Learned estimates of DFT results for known or invented materials:

Compound, Symmetry, Case, Method, Remark, Result
cobalt(0001)/lithium fluoride (001), -, -, ML-r2SCAN+rVV10, this method failed a lab check, W_sep 0.38 J/m2
CsB₃O₅, P2₁2₁2₁, (110) slab, ML-r2SCAN meta-GGA, -, specific surface energy 0.47 J/m2
"lead metastannate/silver niobate heterojunction, (001) orientation, at the in-plane lattice constant of KSbO₃", -, -, an ML model of a dielectric-dependent hybrid with spin–orbit coupling, this method failed a lab check, CBO (AgNbO₃ relative to PbSnO₃) -0.66 eV
Na₅SnP₃, P2₁/c, "(001) slab, from the bulk band edges", ML-r2SCAN+rVV10, -, E_vac − E_VBM 3.20 eV
C₁₂H₂₀AuF₆N₄As, P1̄, -, ML-r2SCAN+rVV10, -, valence-band hole effective mass 5.7 m0
NiSe₃O₉, Cc, -, ML-r2SCAN meta-GGA, -, optical dielectric constant 3.39
BaSc₂PdS₃O₁₅, Cmm2, -, "ML-HSE06 with spin-orbit coupling where it matters, over all directions", -, me* 6.0 m0
"glassy GaTaTiOxNy (Ga:Ta:Ti = 69:20:11, O:N = 69:31)", -, -, ML-r2SCAN meta-GGA, a learned potential made the glass, formation energy E_f -1.95 eV per atom